Surrogate-model predictions

{"formula": "NdSe (100) (Fm-3m)/YPd3 (100) (Pm-3m) interface", "xc": "surrogate r²SCAN+rVV10", "work of separation [J/m²]": 2.62}
{"formula": "Pbcn Mo2C(101) on P-6m2 InSe(0001)", "xc": "surrogate r²SCAN+rVV10", "remark": "this method failed a lab check: work of separation", "work of separation [J/m²]": 1.47}